Estimated by a model fitted to DFT

When I4/mmm In(101) on Pnma SnS(100) is calculated with surrogate r2SCAN+rVV10 (remark: this method failed a lab check: work of separation), the work of separation is 0.5 J/m².

We ran surrogate r2SCAN+rVV10 on tetragonal RbN3(112) deposited on cubic GeTe(100) and found that its work of separation is 0.26 J/m².

We ran surrogate r2SCAN+rVV10 on Im-3m V(100) on P-3m1 SrMg2As2(0001) (remark: this method failed a lab check: work of separation) and found that its work of separation is 1.93 J/m².

When CrSi2-type TaGe2(0001) deposited on orthorhombic CsCuO(110) is calculated with surrogate r2SCAN+rVV10 (remark: this method failed a lab check: work of separation), the work of separation is 0.5 J/m².

We ran surrogate r2SCAN+rVV10 on orthorhombic RuB2(110) deposited on hexagonal Mg(0001) and found that its work of separation is 2.63 J/m².

When Fm-3m VN(100) on Fm-3m ZrN(100) is calculated with surrogate r2SCAN+rVV10, the work of separation is 1.82 J/m².

We ran surrogate r2SCAN+rVV10 on cubic HoTe(100) deposited on face-centered cubic Pt(110) and found that its work of separation is 3.22 J/m².

When orthorhombic Ir3Si4(100) deposited on H-phase Ti2AlN(0001) is calculated with surrogate r2SCAN+rVV10, the work of separation is 4.59 J/m².

We ran surrogate r2SCAN+rVV10 on cubic BN(110) deposited on rhombohedral RbLuSe2(11-20) and found that its work of separation is 0.47 J/m².

We ran surrogate r2SCAN+rVV10 on P-3m1 Ta2C(0001) on Fm-3m HfC(100) and found that its work of separation is 3.63 J/m².

When AlB2-type ThNi2(0001) deposited on orthorhombic NbB(111) is calculated with surrogate r2SCAN+rVV10, the work of separation is 4.75 J/m².

When hexagonal Co(0001) deposited on cubic HfW2(111) is calculated with surrogate r2SCAN+rVV10, the work of separation is 4.93 J/m².

We ran surrogate r2SCAN+rVV10 on ε-Ni3N(10-11) deposited on body-centered cubic Na(110) and found that its work of separation is 1.65 J/m².

We ran surrogate r2SCAN+rVV10 on cubic SrSe(100) deposited on trigonal CaMg2N2(0001) and found that its work of separation is 0.57 J/m².

When monoclinic TaSe3(10-1) deposited on trigonal Pr2O2Se(0001) is calculated with surrogate r2SCAN+rVV10 (remark: this method failed a lab check: work of separation), the work of separation is 0.52 J/m².

We ran surrogate r2SCAN+rVV10 on delafossite PtCoO2(0001) deposited on CrSi2-type TaGe2(0001) and found that its work of separation is 5.71 J/m².

We ran surrogate r2SCAN+rVV10 on antifluorite Rh2P(111) deposited on tetragonal ZnCN2(110) (remark: this method failed a lab check: work of separation) and found that its work of separation is 0.88 J/m².

We ran surrogate r2SCAN+rVV10 on B2 NdCd(100) deposited on cubic LiI(100) (remark: this method failed a lab check: work of separation) and found that its work of separation is 0.53 J/m².

We ran surrogate r2SCAN+rVV10 on NaCl-type TbTe(100) deposited on orthorhombic WP2(021) and found that its work of separation is 1.61 J/m².

We ran surrogate r2SCAN+rVV10 on Hf(0001) on BaWO4(001) (scheelite structure) (remark: this method failed a lab check: a work of adhesion's change between two substrates) and found that its work of separation is 2.01 J/m².

When a CoAl(110)/WB(112) (α-MoB type) stack is calculated with surrogate r2SCAN+rVV10 (remark: this method has passed no lab check, and failed one on pairs that react), the work of separation is 3.95 J/m².

When tetragonal TiAl(101) deposited on trigonal SiO2(01-11) is calculated with surrogate r2SCAN+rVV10 (remark: this method failed a lab check: work of separation), the work of separation is 2.21 J/m².

We ran surrogate r2SCAN+rVV10 on cubic InAs(110) deposited on rhombohedral RbHoS2(10-14) and found that its work of separation is 0.47 J/m².

When P4/nmm NdOCl(001) on I-4 ZnGa2Te4(100) is calculated with surrogate r2SCAN+rVV10, the work of separation is 0.25 J/m².